Machine-learning estimates, not calculations

Crystal, Theory, Remark, Work of separation [J/m2]
C2/c Cu6Sn5(100) on Pm-3n Mo3Ge(110), ML-estimated r2SCAN+rVV10, -, 3.64
tetragonal BaSrTi2O6 (110) [perovskite (100)] deposited on tetragonal MgH2 (101), ML-estimated r2SCAN+rVV10, -, 1.17
CsCl-type PrHg (111) deposited on cubic LaRu2 (111), ML-estimated r2SCAN+rVV10, -, 3.18
I4/mcm Ta5Si3(211) on Fm-3m Al(100), ML-estimated r2SCAN+rVV10, -, 3.13
tetragonal Nb4O5 (201) deposited on cubic CoGa (111), ML-estimated r2SCAN+rVV10, -, 2.96
P63/mmc Co(10-10) on P6/mmm TaB2(0001), ML-estimated r2SCAN+rVV10, -, 4.97
Hf(0001) on Al2O3(100) (β-gallia structure), ML-estimated r2SCAN+rVV10, this method failed a lab check: a work of adhesion's change between two substrates, 1.31
cubic LaZn (111) deposited on hexagonal SrIn2P2 (0001), ML-estimated r2SCAN+rVV10, this method failed a lab check: work of separation, 2.31
P63/mmc Ta2AlC(0001) on C2/m As2Te3(100), ML-estimated r2SCAN+rVV10, this method failed a lab check: work of separation, 3.01
A15 Cr3Si (110) deposited on hexagonal HfB2 (10-11), ML-estimated r2SCAN+rVV10, -, 4.98
cubic YH2 (110) deposited on B2 TbMg (110), ML-estimated r2SCAN+rVV10, -, 1.81
β-ZrMo2O8 (20-1) deposited on trigonal ZrSe2 (0001), ML-estimated r2SCAN+rVV10, -, 0.21
face-centered cubic Ni (111) deposited on orthorhombic FeSe2 (001), ML-estimated r2SCAN+rVV10, this method failed a lab check: work of separation, 2.6
cubic BaNbO3 (110) deposited on monoclinic ZrTe3 (001), ML-estimated r2SCAN+rVV10, -, 0.83
bcc Mo (110) deposited on tetragonal Cu2ZnGeSe4 (101), ML-estimated r2SCAN+rVV10, this method failed a lab check: work of separation, 2.83
Ti(0001) on PtCoO2(01−12) (delafossite structure), ML-estimated r2SCAN+rVV10, "this method has passed no lab check, and failed one on pairs that react", 5.17
hexagonal MoC (10-11) deposited on hexagonal Ta3AlC2 (0001), ML-estimated r2SCAN+rVV10, -, 5.19
P21/m Nb2Se3(10-1) on Pm-3n Mo3Ge(110), ML-estimated r2SCAN+rVV10, -, 2.32
R-3m B13C2(01-12) on P-3m1 TiS2(0001), ML-estimated r2SCAN+rVV10, this method failed a lab check: work of separation, 1.68
hexagonal Y5Ge3 (10-10) deposited on tetragonal GeO2 (110), ML-estimated r2SCAN+rVV10, this method failed a lab check: work of separation, 2.76
anti-anatase-type Mo2N (100) covered by Ga (010), ML-estimated r2SCAN+rVV10, "this method has passed no lab check, and failed one on pairs that react", 2.71
tetragonal InGaAs2 (100) [zincblende (110)] deposited on SiO2 (100) [P4_12_12], ML-estimated r2SCAN+rVV10, -, 1.58
P-6m2 MoP(0001) on Pm-3m YB6(110), ML-estimated r2SCAN+rVV10, -, 4.45
hexagonal InGaO3 (0001) deposited on cubic TiCoSb (110), ML-estimated r2SCAN+rVV10, -, 2.2
L21 Co2FeAl (100) deposited on trigonal Ni2In3 (01-11), ML-estimated r2SCAN+rVV10, -, 2.73
Y-terminated aluminium diboride-type YB2 (11−21) covered by Ag (001), ML-estimated r2SCAN+rVV10, "this method has passed no lab check, and failed one on pairs that react", 1.93
Cmcm Nb2B3(010) on Pm-3m HfRu(111), ML-estimated r2SCAN+rVV10, -, 4.41
cubic HfC (100) deposited on trigonal HfSe2 (0001), ML-estimated r2SCAN+rVV10, this method failed a lab check: work of separation, 0.66
cubic TaN (100) deposited on anti-ThCr2Si2-type Gd2BiO2 (101), ML-estimated r2SCAN+rVV10, -, 1.52
tetragonal MoSi2 (001) deposited on cubic RbCl (100), ML-estimated r2SCAN+rVV10, this method failed a lab check: work of separation, 0.39
hexagonal La (0001) deposited on orthorhombic Ca2Ge (001), ML-estimated r2SCAN+rVV10, this method failed a lab check: work of separation, 1.29
orthorhombic Sr3GeO (100) deposited on α-Ge3N4 (10-10), ML-estimated r2SCAN+rVV10, -, 2.9